Q: What does ML-r2SCAN+D3 give for Ge₂₀Se₁₃S₆₇ glass (at.%) (remark: a learned potential made the glass)?
A: The predicted bandgap without tail states is 2.33 eV.

Q: What does ML-DD-RSH-CAM give for selenium-site sulfur (SSe) in Ag₂PSe₃ (P2₁2₁2₁) (remark: further charges may be stable)?
A: The E(+1/0) - E_VBM is 0.01 eV.

Task: estimate the ML-r2SCAN+rVV10 with HSE06 band edges result for ZrO₂(100) (P4₂/nmc)/V₂O₅(001) (P2₁/m).
Answer: valence-band edge of the film above that of the substrate 1.75 eV

Task: estimate the ML-r2SCAN with HSE06 band edges result for a ScIn₃/diamond(001) stack (remark: this method failed a lab check).
Answer: ΦBn 4.17 eV